Predictions of a model fitted to DFT (not first-principles results):

Ag15TeHg3In5 [C2/m]; ML-r²SCAN; formation energy 0.0 eV/atom
triclinic Cu$_9$Rb$_5$S$_{17}$Zr$_4$ [P1]; ML-r²SCAN; formation energy -1.1 eV/atom
monoclinic In$_6$Nb$_2$Rh$_6$Te$_{12}$Ti [Cm]; ML-r²SCAN+rVV10; formation energy -0.5 eV/atom
Ba3Bi2O [Cmcm]; ML-r²SCAN; formation energy -1.7 eV/atom